Surrogate-model predictions

Crystal	Symmetry	Case	Method	Remark	Result
SiC	P63mc	interstitial Fe atoms [+1], 4H	ML-r2SCAN	-	diffusion barrier 2.35 eV
baddeleyite (ZrO2)	-	nearest-neighbor pair of phosphorus in place of one oxygen atom and an In_Zr substitution	ML-estimated HSE06	-	binding energy of the neutral pair 2.81 eV
HfO2	Pca21	P_Hf-C_i pair	ML-predicted HSE06	shallow levels aren't counted	-1/-3 transition level relative to the CBM (downward) 1.5 eV
α-quartz SiO2	-	Lu_Si-P_Si complex	surrogate HSE06	-	binding energy of the complex formed via Lu_Si(-1) + P_Si(+1) → Lu_Si–P_Si(0) 1.57 eV
α-Al2O3	-	As replacing an Al atom next to an O interstitial	surrogate HSE06	-	binding energy with pair and constituents neutral 2.22 eV